Values estimated by a neural network for materials that may not exist (not simulated directly)

We ran ML-r2SCAN+U on monoclinic MnPu₆CaGe₃O₂₂ (space group P2₁) and found that its electron band mass is 11 mₑ. We ran an ML model of the study of adsorption in HSE06+D4 (starting from r2SCAN's structures) on the cubic Sn₈Cu₇Mg₉ (111) surface (space group F-43m) and found that its ΔE_S* (HSE06+D4) is -1.6 eV. We ran ML-r2SCAN on the (015) surface of NbMo2B4 (space group Immm) and found that its specific surface energy is 2.6 J m-2. We ran ML-r2SCAN on the (213) surface of ScRu11 (space group I4mm) and found that its work function Φ is 4.4 eV.